# Approximate values from a learned model for materials that may not exist

When As8 Cl2 Cu2 H18 N2 in P21/c, #14 is calculated with ML-r²SCAN+rVV10, the effective mass of electrons is 0.89 m₀.